Rough figures, taken from calculations and perturbed at random.

We consider the Y–N complex (Y<sub>Al</sub>–N<sub>O</sub>) in α-Al<sub>2</sub>O<sub>3</sub> (R-3c), for which the approximate HSE06 hybrid DFT metastable E(2+/+) - E<sub>VBM</sub> is about 0.61 eV.
The approximate HSE06 with spin–orbit coupling functional places the shift in the Schottky barrier for electrons for the in-film Se-on-Si substitution with 2 Ti and 4 Si neighbours at the a-Ti<sub>0.50</sub>Si<sub>0.50</sub>-on-Si contact (site 1, wide sample 4) at about 0.19 eV.
The CBO (Sc<sub>0.6</sub>Zr<sub>0.4</sub>O<sub>1.7</sub> relative to MoS<sub>2</sub>) obtained with approximate r2SCAN with hybrid band edges for a-Sc<sub>0.6</sub>Zr<sub>0.4</sub>O<sub>1.7</sub> on 1L MoS<sub>2</sub> (remark: a learned potential made the glass; this method failed its lab check) is about 2.3 eV.
For Y migration by the vacancy mechanism in HfO2 (Pca21, polar orthorhombic, on Hf's site, paired with a vacancy of Hf, charge -5) (remark: The r2SCAN search in the smaller supercell gave a path whose top lies 0.7 eV above this path's highest saddle in that same cell; The guest and the vacancy have formal charges of one sign, so they may repel, and be kept together only by the definition), approximate HSE06 hybrid DFT gives the migration energy barrier along the [0 0 1] direction as 2.60 eV.
If approximate HSE06 hybrid DFT is used for substitutional Sc on the Al or Ga site at the Al<sub>0.5</sub>Ga<sub>0.5</sub>As/GaAs(001) heterointerface (areal density 1.56 × 10¹⁴ cm⁻²), the resulting ΔE (substituting for Ga in bulk GaAs, relative to the main interface site) is about 0.11 eV.
For the impurity segregation energy from the bulk of S_Ge on the film side of the a-Ti<sub>0.50</sub>(Si,Ge)0.50/Si<sub>0.5</sub>Ge<sub>0.5</sub> contact (sample 20, site 2, neighbors: 2 Ti + 2 Ge + 2 Si), approximate r2SCAN (VASP, relaxed) yields about -2.1 eV.
For a system consisting of SnSe2 on HfS3, the approximate r2SCAN+rVV10 with HSE06 band edges conduction band step from HfS<sub>3</sub> to SnSe<sub>2</sub> is about -0.68 eV.
The three-dimensional migration energy for v<sub>Si</sub>-mediated S<sub>Si</sub> diffusion in diamond-cubic Si (q=0) (remark: By r2SCAN's final energies the form with 2 unpaired electrons is 0.03 eV lower, but its own barrier failed a test; By HSE06's final energies the form with 2 unpaired electrons is 0.12 eV lower, but its own barrier failed a test), according to approximate HSE06 hybrid DFT, is 2.40 eV.
For the E(solute at interface) − E(solute in bulk GaN) for interfacial N-site Se in the In<sub>0.25</sub>Ga<sub>0.75</sub>N/GaN(0001) heterostructure (areal density 0.95 × 10¹⁴ cm⁻²), the approximate r2SCAN meta-GGA value is about -0.80 eV.
Based on approximate r2SCAN meta-GGA, the binding energy E<sub>b</sub> (positive = bound) for (Nb<sub>Hf</sub>–Zr<sub>Hf</sub>)<sup>0</sup> formed from Nb<sub>Hf</sub><sup>0</sup> + Zr<sub>Hf</sub><sup>0</sup> for the Zr–Nb complex (Zr<sub>Hf</sub>–Nb<sub>Hf</sub>) in monoclinic HfO<sub>2</sub> (P2<sub>1</sub>/c) is estimated at about -0.3 eV.
The approximate HSE06 hybrid DFT value of the E<sub>CBM</sub> - E(0/-) for Mg on B's site in h-BN (P63/mmc) is 3.62 eV.
For a Σ11(113) grain boundary in rhodium with carbon occupying interstitial position 1, the approximate r2SCAN (Ansatz, on a learned potential's structure, coarse mesh) average segregation energy per defect is about 0.05 eV.
With the approximate HSE06 hybrid DFT functional, the three-dimensional migration energy for Co<sub>i</sub> diffusion in bixbyite Sc<sub>2</sub>O<sub>3</sub> (q=+1, unpaired electrons: 2) works out to 1.16 eV.
The approximate r2SCAN with HSE06 band edges result for the Schottky barrier to the valence band of AuSn on AlN(000-1) (remark: this method failed its lab check) is about 2.7 eV.
The value we adopt for the approximate r2SCAN meta-GGA max. E<sub>TS</sub> over solute jumps of Ga migration by the vacancy mechanism in Si (Fd-3m, diamond-cubic, on Si's site, paired with a vacancy of Si, charge -1, unpaired electrons: 2) is 0.4 eV.
Approximate r2SCAN meta-GGA predicts the three-dimensional migration energy for v<sub>Ta</sub>-mediated Ge<sub>Ta</sub> diffusion in bcc Ta to be 0.92 eV.
Our approximate HSE06 hybrid DFT estimate of the binding energy E<sub>b</sub> (positive = bound) for neutral defects for the vacancy–Be complex (v<sub>N</sub>–Be<sub>B</sub>) in BN (F-43m) (remark: v_N can rearrange into a lower defect) is about 6.6 eV.
